Properties predicted by machine learning for known or invented materials (not first-principles results):

In in Ta at 700 K was studied in ML-r2SCAN, where its free energy of segregation to grain boundaries equals -0.35 eV.
titanium containing dissolved tantalum at 500 kelvin was studied in ML-r2SCAN, where its free energy of segregation to grain boundaries equals -0.21 eV.